Crystal & Space group & Case & Functional & Surface energy [J m-2] \\
\hline
ZnZrSiO$_5$ & Cc, #9 & (010) slab & ML-DFT (r2SCAN) & 1.28 \\